Surrogate-model predictions

| compound | symmetry | system | method | result |
|---|---|---|---|---|
| wurtzite AlN | - | zinc at an aluminum site beside arsenic in place of one nitrogen atom | ML-estimated HSE06 | binding energy at E_F = the valence band's top 2.72 eV |
| silicon | - | Sr on Si's site next to interstitial Mn | estimated HSE06 | E_B (neutral) 1.92 eV |
| 3C-SiC | - | complex of S at a site normally held by Si and Sb substituting for Si at nearest-neighbour separation | ML-estimated HSE06 | binding energy (attraction positive) for S_Si(+2) + Sb_Si(+1) → S_Si–Sb_Si(+3) -0.92 eV |
| m-HfO2 | - | extra Mn atom between lattice sites and a single Ba atom replacing Hf side by side | ML-estimated HSE06 | complex binding energy for total charge +3 1.98 eV |
| β-Si3N4 | - | Te_N substitutional defect immediately neighbouring substitutional Mg on the Si site | ML-HSE06 | reaction energy gain for Mg_Si(0) + Te_N(+2) → Mg_Si–Te_N(+2) 4.1 eV |
| cubic AlAs | - | I-on-As substitution and B substituting for Al side by side | ML-estimated HSE06 | binding energy of the pair in charge state 0 0.48 eV |
| litharge-type SnO | - | In_Sn-Nb_Sn pair | estimated HSE06 | binding energy of the neutral pair 0.88 eV |
| hafnon (HfSiO4) | - | Zr_Hf-Zr_Hf complex | ML-HSE06 | binding energy (positive if they attract) (Zr_Hf(-1) + Zr_Hf(-1) → Zr_Hf–Zr_Hf(-2)) -0.05 eV |
| 2H-MoS2 | P63/mmc | first-neighbour pair formed by an interstitial Cr atom and interstitial N | ML-estimated HSE06 | binding energy in the neutral charge state 1.79 eV |
| zinc-blende GaSb | - | complex of substitutional fluorine on the antimony sublattice and phosphorus in place of one antimony atom | estimated HSE06 | neutral complex dissociation energy 0.28 eV |
| rhombohedral LaAlO3 | R-3c | cadmium on the aluminum site paired with a Mg_La substitution | ML-estimated HSE06 | binding energy (positive if they attract) (Fermi level at the conduction band's bottom) 0.14 eV |
| 2H-WS2 | P63/mmc | 1NN complex of B substituting for W with Sn at a site normally held by W | ML-estimated HSE06 | reaction energy gain for B_W(-1) + Sn_W(-2) → B_W–Sn_W(-3) -0.39 eV |